Neural-network predictions for possibly hypothetical materials (not simulated directly):

compound	symmetry	functional	average interband ε₂ between 800 and 2500 nm
Ca2CoPbC	P4/mmm	ML-r²SCAN	23.2